Neural-network predictions (not calculations).

Task: estimate the ML-r²SCAN result for SrMgGa2Al (space group #119).
Answer: mass density 4.15 g/cm3

Q: What does ML-r²SCAN give for NbTaIr (space group Amm2)?
A: The Poisson's ratio σ is 0.321.

Task: estimate the ML-r2SCAN+U result for BaCoTeO6 (space group C2) (at 300 K).
Answer: ω at 50% κ_ph accumulation 63.0 cm-1

Q: What does ML-r2SCAN+rVV10 give for non-crystalline hafnium germanium tungsten oxynitride (Hf0.67Ge0.23W0.1O0.84N0.84) (remark: a learned potential made the glass)?
A: The ⟨CN_cation⟩ is 5.48.

Q: What does ML-r2SCAN+rVV10 give for CdBe4Te4S (space group #44)?
A: The max. phonon frequency is 589 cm-1.

Task: estimate the ML-PBEsol result for Y2Al5Ni2Sn3 (space group I4/mmm).
Answer: mass density 5.71 g/cm3

Task: estimate the ML-r²SCAN result for Pu3Zn4Cd3Co3O20 (space group #229).
Answer: volume per atom 12.0 Å^3/atom

Task: estimate the ML-r2SCAN shifted to the HSE06 gap result for Ca3(CO3)(PO4) (space group #186).
Answer: estimated absorption onset relative to the band gap 0.439 eV